amorphous Zn26.9In14.4Ca5.1O53.6 by ML-DFT (r2SCAN) (remark: a learned potential made the glass) -> static relative permittivity 13.7
Bi2 Pd1 Sr6 in P4/mmm, neutral Sr vacancy defect, under strontium-rich conditions by ML-r2SCAN+rVV10 -> E_form 0.80 eV